# Machine-learning estimates for possibly hypothetical materials

Crystal & Theory & Remark & Work of separation [J/m²] \\
\hline
bilayer CuC3NH4Cl & ML-r2SCAN+rVV10 & this method failed a lab check & 0.246 \\
CoSBr homobilayer & ML-r2SCAN+rVV10 & this method failed a lab check & 0.284 \\
YTe$_{3}$ homobilayer & ML-r2SCAN+rVV10 & this method failed a lab check & 0.380 \\
GeS homobilayer & ML-r2SCAN+rVV10 & this method failed a lab check & 0.461 \\
AgCPO$_{3}$F$_{3}$ homobilayer & ML-r2SCAN+rVV10 & this method failed a lab check & 0.165 \\
MoCa$_{2}$ homobilayer & ML-r2SCAN+rVV10 & this method failed a lab check & 0.347 \\
bilayer VGeTe3 & ML-r2SCAN+rVV10 & this method failed a lab check & 0.299 \\
Mn$_{2}$Fe$_{2}$S$_{5}$ homobilayer & ML-r2SCAN+rVV10 & this method failed a lab check & 0.350 \\
bilayer K2WSe4 & ML-r2SCAN+rVV10 & this method failed a lab check & 0.251 \\
BL As$_{2}$S$_{3}$ (SG #2) & ML-r2SCAN+rVV10 & this method failed a lab check & 0.261 \\
bilayer TiTeS & ML-r2SCAN+rVV10 & this method failed a lab check & 0.319 \\
bilayer NbRuSe4 & ML-r2SCAN+rVV10 & this method failed a lab check & 0.371 \\
Ru$_{2}$PTe$_{2}$ homobilayer & ML-r2SCAN+rVV10 & this method failed a lab check & 0.438 \\
bilayer ZrTe3 & ML-r2SCAN+rVV10 & this method failed a lab check & 0.376 \\
bilayer Nb2Te6I & ML-r2SCAN+rVV10 & this method failed a lab check & 0.309 \\
LiMo$_{2}$S$_{4}$ homobilayer & ML-r2SCAN+rVV10 & this method failed a lab check & 0.367 \\